Estimates, from a fitted model

# ML-estimated heat of formation [eV/atom]; ML-estimated Young's modulus [GPa]
Lu2Pt2O7 (space group Fd-3m): -2.2 240
Ta5Ge3: -0.40 264
CsNi0.15O1.72: -1.2 21.5
CaMg(TeO3)2: -2.1 80
NaRbO: -1.3 40.0
Er6Cl7: -1.9 52
ScZn2H7: -0.18 76
Nb1.44Si2.56: -0.57 360